Estimates, from a fitted model

For each compound: ML-estimated Debye temperature [K]; ML-estimated elastic modulus [gigapascals]; ML-estimated thermal conductivity [W/(m K)]; ML-estimated enthalpy of formation [eV/atom]; ML-estimated melting point T_m [K]
Co$_{0.0108}$Ni$_{1.0692}$Si: 495 208 52 -0.45 1253
PS$_2$: 205 22.1 4.19 -0.31 659
MoCe$_2$Ti: 164 51 10.7 -0.05 1119
In$_2$Sn$_2$Ba: 176 40.3 11.9 -0.44 876
Ag$_3$Mg$_{20}$Sb$_{14}$: 240 51 1.70 -0.47 1191
Ce$_{0.84}$Y$_{0.16}$: 139 32.7 8.0 -0.07 829
EuB$_2$Au$_3$: 212 110 13.8 -0.33 1464
Ga$_2$Zr$_4$O: 336 188 7.5 -1.30 1888
Mg$_2$Mn$_3$: 403 107 12.7 0.01 1231
MoAl2: 530 233 9.4 -0.29 1892
Ag$_3$Cu$_3$O$_2$: 230 77 11.1 -0.31 1097
Gd$_{0.38}$Ce$_{1.62}$Ni$_7$: 318 150 7.5 -0.36 1540
LiTaGe2: 366 183 16.1 -0.34 1511
LaNiPS: 318 112 5.3 -1.49 1692
AgErGeS$_4$: 248 60 0.96 -1.07 1228
SrYCuTe3: 190 50 1.14 -1.37 1439
Ho$_{0.4}$Gd$_{0.6}$Bi$_{1.91}$Ni$_{0.72}$: 179 76 9.3 -0.61 1346
H$_3$Ni$_2$SbO$_6$: 511 142 4.23 -1.33 1322
SrMg$_2$P$_2$: 424 101 6.9 -1.13 1838
SrSiAu: 242 84 14.8 -0.65 1421
PtGe$_5$: 311 128 14.2 -0.19 858
GdSb2Ge2: 248 88 11.4 -0.50 1160
CrEr$_3$Sb$_5$: 220 89 7.8 -0.80 1531
Sr$_{0.8}$Ca$_{0.2}$Zn$_3$P: 334 109 3.68 -0.56 1227